Surrogate-model predictions

formula; method; remark; interfacial work of separation [J/m2]
F-43m BP(110) on Pn-3m Ag2O(110); ML-estimated r²SCAN+rVV10; -; 3.09
bcc Li(100)/fcc Co(100) junction; ML-estimated r²SCAN+rVV10; -; 2.38
WC-type MoP(10-11)/tetragonal Ba2Nb5O9(001) junction; ML-estimated r²SCAN+rVV10; -; 1.91
hexagonal Tm(0001)/rhombohedral Ni3S2(10-11) junction; ML-estimated r²SCAN+rVV10; -; 3.52
rocksaline MgMoN2(10-12)/cubic SiGe(110) junction; ML-estimated r²SCAN+rVV10; -; 1.96
hexagonal WC(10-11)/hexagonal WB2(0001) junction; ML-estimated r²SCAN+rVV10; -; 5.69
hexagonal Zr5Al3C(0001)/rhombohedral RbHoSe2(0001) junction; ML-estimated r²SCAN+rVV10; this method failed a lab check: work of separation; 0.88
bcc Nb(100)/L12 NbRh3(100) junction; ML-estimated r²SCAN+rVV10; -; 4.78
tetragonal SnF4(001)/orthorhombic Sb2Se3(100) junction; ML-estimated r²SCAN+rVV10; -; 0.21
Pm-3m RuAl(110) on P63/mmc NiSb(10-11); ML-estimated r²SCAN+rVV10; -; 2.89
orthorhombic Co2Si(100)/rhombohedral RbErO2(10-14) junction; ML-estimated r²SCAN+rVV10; this method failed a lab check: work of separation; 1.71
rhombohedral ScAlCO(01-12)/α-ThSiO4(110) junction; ML-estimated r²SCAN+rVV10; -; 0.98